Approximate values from a learned model for known or invented materials (not first-principles results).

With ML-GGA-PBEsol, we obtain for NiTi₃Zn₂ [P-3m1] an electrical resistivity at 300 K of 122 uOhm cm.
Calculations on amorphous (ZrO₂)₀.₅₃(MgO)₀.₄₇ with ML-r2SCAN with HSE06's shift (remark: a learned potential made the glass; this method failed a lab check) yield an estimated optical band gap (Tauc) of 5.31 eV.
With ML-HSE, we obtain for amorphous Sb25Ge9Se66 (remark: a learned potential made the glass) an estimated energy gap excluding band tails of 1.92 eV.
With ML-r²SCAN, we obtain for amorphous Al₃₀Co₁₆N₂₄H₃₀ (at.%, 2.413 g/cm3) (remark: a learned potential made the glass) a static dielectric constant ε0 of 9.8.
With ML-r²SCAN, we obtain for an amorphous SiO₂–HfO₂ dielectric stack whose tungsten oxide interlayer contains 3.6×10¹⁴ cations per square centimetre (remark: a learned potential made the glass; this method failed a lab check; the HfO2 is largely crystalline) a ΔVth of -0.222 V.
With ML-r2SCAN+rVV10, we obtain for Ba₂GaLaO₅ [P-1] a formation enthalpy of -3.01 eV per atom.
Calculations on Ba₇Bi₂Te₄ [Fmm2] (at 300 K) with ML-r2SCAN+rVV10 yield a monoisotopic lattice thermal conductivity of 1.01 W/m-K.
With ML-r²SCAN, we obtain for Gd₂O₆SnSr [R-3] a hole eff. mass of 2.26 m₀.